- Fm-3m NaBr(100) on P63mc ZnO(11-20): ML-r2SCAN+rVV10 with HSE06 band edges valence offset (film less substrate) -0.55 eV
- amorphous Sc0.47Si0.44Ba0.09O1.675: ML-r2SCAN+rVV10 (remark: a learned potential made the glass) Young's modulus 86 GPa